Calculated results with some random noise added

According to approximate HSE06, a complex of Mg incorporated on the Si sublattice and vanadium incorporated on the Si sublattice in 4H-silicon carbide has a (0/−) level relative to the valence band maximum of 0.99 eV.

According to approximate HSE06, Mg on Zr's site next to a vacancy of O in monoclinic ZrO2 [P21/c] has a (−/2−) level relative to the valence band maximum of 4.68 eV.

According to approximate HSE06, a complex of Lu incorporated on the Hf sublattice and W incorporated on the Hf sublattice in monoclinic hafnium oxide [P2$_1$/c] has a (0/−) level relative to the valence band maximum of 3.62 eV.

At the approximate HSE06 level, a complex of B incorporated on the Si sublattice and a H interstitial defect in β-silicon nitride shows a (0/2−) level relative to the valence band maximum of 3.95 eV.

At the approximate HSE06 level, a complex of La incorporated on the Hf sublattice and Y incorporated on the Hf sublattice in monoclinic HfZrO$_4$ (HZO) [Pc] (an ordered alloy) shows a (0/2−) level relative to the valence band maximum of 0.79 eV.